ML-DFT (r2SCAN) gives a-Si0.75Ta0.15La0.1O1.28N0.5 (remark: a learned potential made the glass) an energy of formation of -2.39 eV per atom.

ML-r2SCAN+D3 gives amorphous As14Ge16Te62Sb8 (remark: a learned potential made the glass) an energy of formation of 0.07 eV per atom.

ML-r2SCAN+D3 predicts that amorphous Sb22Si16Te62 (remark: a learned potential made the glass) has an energy of formation of 0.01 eV per atom.

ML-r2SCAN+D3 gives amorphous As23Si6Se71 (remark: a learned potential made the glass) an energy of formation of -0.06 eV per atom.

ML-r2SCAN+D3 predicts that Te0.69As0.31 glass (remark: a learned potential made the glass) has an energy of formation of 0.12 eV per atom.

ML-DFT (r2SCAN) predicts that Si0.64Sc0.36O1.82 glass (remark: a learned potential made the glass) has an energy of formation of -3.15 eV per atom.

ML-r2SCAN+D3 predicts that a-S67As26Se7 (remark: a learned potential made the glass) has an energy of formation of 0.01 eV per atom.

ML-r2SCAN+D3 gives S0.42As0.33Ge0.25 glass (remark: a learned potential made the glass) an energy of formation of -0.10 eV per atom.

ML-r2SCAN+D3 gives amorphous Ge17Sb21Se62 (remark: a learned potential made the glass) an energy of formation of -0.18 eV per atom.

ML-r2SCAN+D3 gives S0.41Ge0.3Si0.15Se0.08Ga0.06 glass (remark: a learned potential made the glass) an energy of formation of -0.29 eV per atom.

ML-DFT (r2SCAN) gives Mg0.45Si0.31Sc0.24O1.43 glass (remark: a learned potential made the glass) an energy of formation of -3.12 eV per atom.

ML-DFT (r2SCAN) gives amorphous Si54Y27Sc19 oxynitride with 23% N (remark: a learned potential made the glass) an energy of formation of -2.84 eV per atom.

ML-DFT (r2SCAN) gives silicon magnesium oxynitride glass (Si0.52Mg0.48O0.978N0.362) (remark: a learned potential made the glass) an energy of formation of -2.38 eV per atom.

ML-DFT (r2SCAN) gives amorphous Y55Al45 oxide (remark: a learned potential made the glass) an energy of formation of -3.45 eV per atom.

ML-DFT (r2SCAN) gives Si0.82Al0.11Mg0.07O1.88 glass (remark: a learned potential made the glass) an energy of formation of -2.93 eV per atom.

ML-DFT (r2SCAN) predicts that amorphous Ga73Y27 oxynitride with 34% N (remark: a learned potential made the glass) has an energy of formation of -2.02 eV per atom.

ML-DFT (r2SCAN) predicts that amorphous Si90La10 oxynitride with 40% N (remark: a learned potential made the glass) has an energy of formation of -2.16 eV per atom.

ML-r2SCAN+D3 gives Se0.7Si0.18Sb0.12 glass (remark: a learned potential made the glass) an energy of formation of -0.27 eV per atom.

ML-DFT (r2SCAN) predicts that tantalum magnesium oxynitride glass (Ta0.84Mg0.16O1.454N0.538) (remark: a learned potential made the glass) has an energy of formation of -2.29 eV per atom.

ML-DFT (r2SCAN) gives Si0.68Sr0.32O1.68 glass (remark: a learned potential made the glass) an energy of formation of -3.06 eV per atom.

ML-DFT (r2SCAN) predicts that silicon scandium lanthanum oxynitride glass (Si0.5Sc0.28La0.22O1.126N0.416) (remark: a learned potential made the glass) has an energy of formation of -2.79 eV per atom.

ML-DFT (r2SCAN) predicts that silicon yttrium titanium oxynitride glass (Si0.73Y0.23Ti0.04O0.982N0.602) (remark: a learned potential made the glass) has an energy of formation of -2.36 eV per atom.

ML-DFT (r2SCAN) predicts that tellurium aluminum oxynitride glass (Te0.84Al0.16O1.062N0.572) (remark: a learned potential made the glass) has an energy of formation of -1.21 eV per atom.

ML-DFT (r2SCAN) gives silicon magnesium scandium oxynitride glass (Si0.57Mg0.27Sc0.16O0.931N0.479) (remark: a learned potential made the glass) an energy of formation of -2.37 eV per atom.

ML-DFT (r2SCAN) gives Si0.97Sc0.03O1.99 glass (remark: a learned potential made the glass) an energy of formation of -2.93 eV per atom.

ML-r2SCAN+D3 gives amorphous Ge10Sb13Te77 (remark: a learned potential made the glass) an energy of formation of 0.06 eV per atom.

ML-DFT (r2SCAN) predicts that Si0.89Sr0.11O1.89 glass (remark: a learned potential made the glass) has an energy of formation of -2.96 eV per atom.

ML-r2SCAN+D3 predicts that S0.89Si0.11 glass (remark: a learned potential made the glass) has an energy of formation of -0.17 eV per atom.

ML-DFT (r2SCAN) gives silicon scandium oxynitride glass (Si0.93Sc0.07O1.528N0.291) (remark: a learned potential made the glass) an energy of formation of -2.60 eV per atom.

ML-DFT (r2SCAN) gives amorphous Si69Sr13Sc12Mg6 oxynitride with 32% N (remark: a learned potential made the glass) an energy of formation of -2.42 eV per atom.

ML-r2SCAN+D3 predicts that amorphous Se19Ge10S71 (remark: a learned potential made the glass) has an energy of formation of -0.03 eV per atom.

ML-DFT (r2SCAN) predicts that a-Si0.54Sc0.46O1.64N0.09 (remark: a learned potential made the glass) has an energy of formation of -3.14 eV per atom.